The following values are all machine-learning estimates of the named functional's results, rather than calculations or measurements. Some random noise has been added.

For an interstitial Au atom at the junction of Ba and SiGe(110) (remark: an idealized interface), the ML-r2SCAN segregation energy (dopant energy at the best interface site minus that inside the semiconductor) is -4.00 eV.
Density functional theory with ML-r2SCAN puts the segregation energy (dopant energy at the best interface site minus that inside the semiconductor) for interstitial H sitting between the amorphous Si0.7Ge0.3O2 film and the Si(001) surface (remark: an idealized interface; a learned potential made the glass) at -1.9 eV.
With exchange and correlation described by ML-r2SCAN, the interfacial segregation energy (energy at the preferred interface site, taking the semiconductor interior as zero) for a substitutional N atom where V3Ir meets Si(001) (remark: an idealized interface) is about -2.3 eV.
The ML-r2SCAN functional places the interface segregation energy (referenced to the dopant inside the semiconductor, negative if the best interface site attracts it) for Ti3Pd5 on Si(110) with a single As atom replacing Si at the interface (remark: an idealized interface) at -0.74 eV.
We report the ML-r2SCAN interfacial dopant segregation energy for an interstitial Ru atom at an interface site in the Na/Si(110) stack (remark: an idealized interface) as about -1.8 eV.
For the dopant segregation energy (best interface site relative to the semiconductor interior, negative if the interface is preferred) for one Pd atom in an interstitial position at the boundary between Si(001) and a film of amorphous Zn0.7Zr0.3O1.3 (remark: an idealized interface; a learned potential made the glass), the ML-r2SCAN value is -0.85 eV.
For the interface segregation energy (lowest-energy interface site minus semiconductor bulk site) for one S atom in place of a host Si atom at the interface of Si(001) with an overlayer of Ni2B (remark: an idealized interface), the ML-r2SCAN value is about -1.7 eV.
System: the Au_i defect placed at the TaRh3-on-SiGe(001) interface (remark: an idealized interface); functional: ML-r2SCAN; segregation energy per dopant atom: -1.5 eV.
The ML-r2SCAN data give the segregation energy (minimum dopant energy over interface sites minus its energy within the semiconductor) for one Fe atom in an interstitial position at the interface of VGe2 (CrSi2 type) on Si(001) (remark: an idealized interface) as about -2.6 eV.
For an extra Ta atom between lattice sites at the plane of contact between CuTe (relaxed from COD 1526237) and Si(001) (remark: an idealized interface), we find the ML-r2SCAN segregation energy (best interface site versus semiconductor bulk, negative values favour pile-up) to be 0.2 eV.
Result for one Sn atom in place of a host Si atom at the buried interface of V2B3-covered Si(001) (remark: an idealized interface), ML-r2SCAN level, segregation energy (best interface site versus semiconductor bulk, negative values favour pile-up): -1.10 eV.
ML-r2SCAN interfacial segregation energy (energy at the preferred interface site, taking the semiconductor interior as zero) for Zn at a site normally held by Ge at an interface site in the Cu/Ge(110) stack (remark: an idealized interface): about -0.8 eV.
Using ML-r2SCAN, we find that the interfacial dopant segregation energy for the amorphous HfSiO4/Si(001) interface with In on a host lattice site (remark: an idealized interface; a learned potential made the glass) is 0.0 eV.
